Properties predicted by machine learning for materials that may not exist:

We ran ML-r²SCAN+U shifted to the HSE06 gap on Ga3Tl3BaSiO12 (C2/m) and found that its n_c(589 nm) is 2.07. We ran ML-r²SCAN shifted to the HSE06 gap on UBiLiS3 (Cmcm) and found that its n_c(589 nm) is 3.08. We ran ML-r²SCAN shifted to the HSE06 gap on CuScSe2 (P2/m) and found that its n_c(589 nm) is 3.86. When Li2MnGeCl6 (Pnma) is calculated with ML-r²SCAN+U shifted to the HSE06 gap, the n_c(589 nm) is 1.99. When In2La3NaSe8 (Cmc2_1) is calculated with ML-r²SCAN shifted to the HSE06 gap, the n_c(589 nm) is 2.94. We ran ML-r²SCAN+rVV10 shifted to the HSE06 gap on NaBaYF6 (P-31c) and found that its n_c(589 nm) is 1.42. We ran ML-r²SCAN+rVV10 shifted to the HSE06 gap on Cs2PdBr4 (P4/mmm) and found that its n_c(589 nm) is 1.75. When BiNbO4 (bismuth niobate) (I4_1/a) is calculated with ML-r²SCAN shifted to the HSE06 gap with spin–orbit coupling, the n_c(589 nm) is 2.39. When CuY2CaO5 (P4/mbm) is calculated with ML-r²SCAN shifted to the HSE06 gap, the n_c(589 nm) is 2.05. When AgRaBiI6 (P312) is calculated with ML-r²SCAN shifted to the HSE06 gap with spin–orbit coupling, the n_c(589 nm) is 2.68. We ran ML-r²SCAN shifted to the HSE06 gap on Ag2SrBaSe2F2 (P4mm) and found that its n_c(589 nm) is 2.41. We ran ML-r²SCAN+rVV10 shifted to the HSE06 gap on PaBa2NaSe5 (Immm) and found that its n_c(589 nm) is 2.67. We ran ML-r²SCAN shifted to the HSE06 gap on ZrInCuTeS2 (Cm) and found that its n_c(589 nm) is 4.28. We ran ML-r²SCAN+rVV10 shifted to the HSE06 gap on Tl2PuBr6 (R-3) and found that its n_c(589 nm) is 2.20. We ran ML-r²SCAN shifted to the HSE06 gap on RuGaBa4O8 (Cmmm) and found that its n_c(589 nm) is 2.35. When CsV2SbO8 (R3) is calculated with ML-r²SCAN shifted to the HSE06 gap, the n_c(589 nm) is 1.92. We ran ML-r²SCAN+rVV10 shifted to the HSE06 gap on TlCl2 (I4_1/a) and found that its n_c(589 nm) is 2.06. We ran ML-r²SCAN+rVV10 shifted to the HSE06 gap on C4H10ClNO (P-1) and found that its n_c(589 nm) is 1.61. We ran ML-r²SCAN shifted to the HSE06 gap on Sr2ZnSi2O7 (strontium zinc silicate) (P-42_1m) and found that its n_c(589 nm) is 1.67. We ran ML-r²SCAN shifted to the HSE06 gap with spin–orbit coupling on W4Bi4BaO18 (I-42m) and found that its n_c(589 nm) is 2.46. When ZnP2O6 (zinc metaphosphate) (C2/c) is calculated with ML-r²SCAN shifted to the HSE06 gap, the n_c(589 nm) is 1.65. We ran ML-r²SCAN+rVV10 shifted to the HSE06 gap on Fr3As2Br6Cl3 (P-3m1) and found that its n_c(589 nm) is 2.37. We ran ML-r²SCAN shifted to the HSE06 gap on AlPb2O13P3 (P321) and found that its n_c(589 nm) is 1.84. When NiHf2Ca2H4O9 (P31m) is calculated with ML-r²SCAN+U+rVV10 shifted to the HSE06 gap, the n_c(589 nm) is 1.83.